Estimated by a model fitted to DFT

diamond cubic Si, substitutional oxygen complexed with substitutional hydrogen by ML-predicted hybrid DFT (HSE06) → binding energy (positive if they attract) (H_Si(-1) + O_Si(0) → H_Si–O_Si(-1)) 1.45 eV
4H-SiC in P63mc, platinum-for-silicon substitution complexed with a boron-for-carbon substitution by ML-predicted hybrid DFT (HSE06) → binding energy (positive if they attract) (B_C(0) + Pt_Si(+1) → B_C–Pt_Si(+1)) 1.97 eV
wurtzite AlN in P63mc, beryllium interstitial complexed with a nitrogen-site vacancy by estimated hybrid DFT (HSE06) → binding energy (positive if they attract) (v_N(0) + Be_i(0) → v_N–Be_i(0)) 2.3 eV
monoclinic ZrO2, tantalum-for-zirconium substitution complexed with a tantalum-for-zirconium substitution by surrogate hybrid DFT (HSE06) → binding energy (positive if they attract) (Ta_Zr(0) + Ta_Zr(0) + e⁻ → Ta_Zr–Ta_Zr(-1)) 0.18 eV
2H-MoS2 in P63/mmc, Si on Mo's site next to Sn on Mo's site by surrogate hybrid DFT (HSE06) → binding energy (positive if they attract) (Si_Mo(-1) + Sn_Mo(-1) → Si_Mo–Sn_Mo(-2)) 0.23 eV
ceria (CeO2) in Fm-3m, manganese interstitial complexed with a silicon-for-oxygen substitution by surrogate hybrid DFT (HSE06) → binding energy (positive if they attract) (Si_O(0) + Mn_i(+2) → Si_O–Mn_i(+2)) 1.49 eV
quartz (SiO2) in P3221, hafnium-for-silicon substitution complexed with a boron-for-silicon substitution by estimated hybrid DFT (HSE06) → binding energy (positive if they attract) (B_Si(0) + Hf_Si(0) → B_Si–Hf_Si(0)) 0.52 eV
wurtzite GaN in P63mc, hafnium-for-gallium substitution complexed with a cadmium-for-gallium substitution by surrogate hybrid DFT (HSE06) → binding energy (positive if they attract) (Fermi level at the valence band's top) 0.16 eV